Learned estimates of DFT results for possibly hypothetical materials (not simulated directly):

hexagonal WB$_{2}$(0001) on top of cubic Rb$_{2}$Se(111); ML-r2SCAN+rVV10 with HSE06 band edges (remark: this method failed a lab check); electron barrier height: 1.64 eV
P-3m1 ZrTe2(0001) on Fm-3m SrSe(100), fit 2; ML-r2SCAN+rVV10 with HSE06 band edges (remark: this method failed a lab check); electron barrier height: 2.58 eV
Fm-3m TiN(100) on F-43m ZnS(111)A, fit 2; ML-r2SCAN+rVV10 with HSE06 band edges (remark: this method failed a lab check); electron barrier height: 0.99 eV
1T-PdTe$_{2}$(0001) on top of zinc-blende AlSb(110); ML-r2SCAN+rVV10 with HSE06 band edges (remark: this method failed a lab check); electron barrier height: 1.02 eV
B2 TbMg(110) on top of cubic GaAs(100); ML-r2SCAN+rVV10 with HSE06 band edges (remark: this method failed a lab check; 4f levels left out); electron barrier height: 0.73 eV
P63/mmc RhTe(10-11) on Fm-3m MgO(100); ML-r2SCAN+rVV10 with HSE06 band edges (remark: this method failed a lab check); electron barrier height: 4.36 eV
fcc Co(100) on top of cubic CaS(100); ML-r2SCAN+rVV10 with HSE06 band edges (remark: this method failed a lab check); electron barrier height: 0.72 eV
antifluorite Rh$_{2}$P(100) on top of tetragonal GeO$_{2}$(100); ML-r2SCAN+rVV10 with HSE06 band edges (remark: this method failed a lab check); electron barrier height: 0.36 eV